These calculated values have been blurred a little, so none is exact

{"compound": "corundum (alumina)", "system": "gallium–lanthanum defect pair (GaAl–LaAl)", "method": "approximate HSE06", "binding energy (positive if they attract) (between neutral defects) [eV]": 0.28}
{"compound": "B4 zinc oxide", "system": "silver–gallium defect pair (AgZn–GaZn)", "method": "approximate HSE06", "binding energy (positive if they attract) (Fermi level at mid-gap) [eV]": 0.19}
{"compound": "wurtzite aluminum nitride", "system": "oxygen–sulfur defect pair (ON–SN)", "method": "approximate HSE06", "binding energy (positive if they attract) (O_N(+1) + S_N(+1) → O_N–S_N(+2)) [eV]": -0.22}
{"compound": "cubic yttrium oxide", "space_group": "#206", "system": "calcium–hafnium defect pair (CaY–HfY)", "method": "approximate HSE06", "binding energy (positive if they attract) (Ca_Y(0) + Hf_Y(+1) → Ca_Y–Hf_Y(+1)) [eV]": -0.05}
{"compound": "ferroelectric orthorhombic hafnium oxide", "system": "magnesium–scandium defect pair (MgHf–ScHf)", "method": "approximate HSE06", "binding energy (positive if they attract) (Mg_Hf(-2) + Sc_Hf(-1) → Mg_Hf–Sc_Hf(-3)) [eV]": -0.51}
{"compound": "CuAu-I ordered InGaAs2", "space_group": "P-4m2", "system": "S on As's site next to Si on Ga's site, an ordered alloy", "method": "approximate HSE06", "binding energy (positive if they attract) (S_As(+1) + Si_Ga(+1) → S_As–Si_Ga(+2)) [eV]": -0.58}
{"compound": "diamond cubic silicon", "space_group": "#227", "system": "tin–tin defect pair (SnSi–SnSi)", "method": "approximate HSE06", "binding energy (positive if they attract) (between neutral defects) [eV]": 0.41}
{"compound": "h-boron nitride", "system": "boron–magnesium defect pair (BN–MgB)", "method": "approximate HSE06", "binding energy (positive if they attract) (B_N(0) + Mg_B(-1) → B_N–Mg_B(-1)) [eV]": 2.03}
{"compound": "4H-silicon carbide", "space_group": "#186", "system": "arsenic–fluorine defect pair (AsSi–FC)", "method": "approximate HSE06", "binding energy (positive if they attract) (between neutral defects) [eV]": 2.76}
{"compound": "bixbyite indium oxide", "system": "aluminum–gallium defect pair (AlIn–GaIn)", "method": "approximate HSE06", "binding energy (positive if they attract) (Al_In(0) + Ga_In(0) → Al_In–Ga_In(0)) [eV]": -0.37}
{"compound": "carbon", "space_group": "#227", "system": "magnesium–hydrogen defect pair (Mg_C–H_i)", "method": "approximate HSE06", "binding energy (positive if they attract) (Fermi level at the valence band's top) [eV]": 1.58}
{"compound": "zinc-blende AlAs", "space_group": "F-43m", "system": "vacancy of As next to interstitial H", "method": "approximate HSE06", "binding energy (positive if they attract) (v_As(+1) + H_i(-1) → v_As–H_i(0)) [eV]": 2.18}
{"compound": "wurtzite gallium nitride", "space_group": "#186", "system": "germanium–vacancy defect pair (GeGa–VN)", "method": "approximate HSE06", "binding energy (positive if they attract) (Ge_Ga(+1) + v_N(-1) → Ge_Ga–v_N(0)) [eV]": 1.1}
{"compound": "cubic calcium fluoride", "system": "yttrium–vacancy defect pair (YCa–VCa)", "method": "approximate HSE06", "binding energy (positive if they attract) (Y_Ca(+1) + v_Ca(-1) → Y_Ca–v_Ca(0)) [eV]": 1.37}
{"compound": "IGZO", "space_group": "#10", "system": "tin–vacancy defect pair (SnIn–VIn), an ordered alloy", "method": "approximate HSE06", "binding energy (positive if they attract) (Sn_In(+1) + v_In(-3) → Sn_In–v_In(-2)) [eV]": 1.15}
{"compound": "hafnium silicate", "space_group": "#141", "system": "phosphorus–phosphorus defect pair (PSi–PSi)", "method": "approximate HSE06", "remark": "some electrons of P_Si–P_Si(-4) may be the host's own; P_Si–P_Si(-4) may not be converged; some electrons of P_Si(-3) may be the host's own", "binding energy (positive if they attract) (P_Si(-3) + P_Si(-1) → P_Si–P_Si(-4)) [eV]": -0.37}
{"compound": "α-quartz SiO2", "space_group": "P3221", "system": "Al on Si's site next to Al on Si's site", "method": "approximate HSE06", "binding energy (positive if they attract) (Al_Si(-1) + Al_Si(0) → Al_Si–Al_Si(-1)) [eV]": 0.87}
{"compound": "tetragonal germanium dioxide", "system": "gallium–gallium defect pair (GaGe–GaGe)", "method": "approximate HSE06", "binding energy (positive if they attract) (between neutral defects) [eV]": 0.03}
{"compound": "3C-gallium phosphide", "system": "sulfur–vacancy defect pair (SP–VP)", "method": "approximate HSE06", "remark": "the host may rearrange around S_P–v_P(0); S_P–v_P can rearrange into a lower defect; v_P can rearrange into a lower defect", "binding energy (positive if they attract) (Fermi level at mid-gap) [eV]": 0.54}
{"compound": "β-silicon nitride", "system": "hydrogen–oxygen defect pair (H_i–O_i)", "method": "approximate HSE06", "binding energy (positive if they attract) (H_i(+1) + O_i(0) → H_i–O_i(+1)) [eV]": 0.35}
{"compound": "zinc-blende GaAs", "space_group": "F-43m", "system": "Cu on Ga's site next to Sn on Ga's site", "method": "approximate HSE06", "binding energy (positive if they attract) (Fermi level at the valence band's top) [eV]": 0.44}
{"compound": "zinc blende SiGe", "system": "arsenic–antimony defect pair (AsSi–SbSi), an ordered alloy", "method": "approximate HSE06", "binding energy (positive if they attract) (As_Si(+1) + Sb_Si(+1) → As_Si–Sb_Si(+2)) [eV]": -0.47}
{"compound": "cubic indium phosphide", "space_group": "#216", "system": "beryllium–vacancy defect pair (BeIn–VIn)", "method": "approximate HSE06", "remark": "Be_In–v_In can rearrange into a lower defect; v_In can rearrange into a lower defect", "binding energy (positive if they attract) (Fermi level at the conduction band's bottom) [eV]": -0.56}
{"compound": "rutile (titanium dioxide)", "system": "niobium–vacancy defect pair (NbTi–VTi)", "method": "approximate HSE06", "remark": "sensitive to the host's soft mode; the host may rearrange around Nb_Ti–v_Ti(0); the host may rearrange around v_Ti(0)", "binding energy (positive if they attract) (between neutral defects) [eV]": 2.22}